At the ML-r2SCAN level, InGaAl2S4 [Pmm2] (at 300 K) shows a median free path (heat carriers) of 62 nm. According to ML-r2SCAN, Ag2MgS2SnTe2 [C2] (temperature: 300 K) has a median free path (heat carriers) of 11 nm. At the ML-r²SCAN+rVV10 level, AgOScTe [P2_1] (temperature: 300 K) shows a median free path (heat carriers) of 3.3 nm. According to ML-r2SCAN, barium metavanadate [Pbam] (temperature: 300 K) has a median free path (heat carriers) of 4 nm. According to ML-r2SCAN, C17H12MnNO4 [P-1] (temperature: 300 K) has a median free path (heat carriers) of 13 nm. At the ML-r²SCAN+rVV10 level, PdMnS4 [C2/m] (at 300 K) shows a median free path (heat carriers) of 74 nm. According to ML-r2SCAN, strontium metaniobate [C222_1] (temperature: 300 K) has a median free path (heat carriers) of 19 nm. At the ML-r2SCAN level, Ba2CaO7Sn2 [Cm] (temperature: 300 K) shows a median free path (heat carriers) of 20 nm. At the ML-r2SCAN level, Ca2Mn3O5 [Cmmm] (temperature: 300 K) shows a median free path (heat carriers) of 23 nm. At the ML-r2SCAN level, Ba2LiReS6 [Fm-3m] (temperature: 300 K) shows a median free path (heat carriers) of 9 nm. According to ML-r²SCAN+U, AsCdO4 [Imma] (temperature: 300 K) has a median free path (heat carriers) of 13 nm. At the ML-r²SCAN+rVV10 level, BaNa4P2 [R3] (temperature: 300 K) shows a median free path (heat carriers) of 19 nm.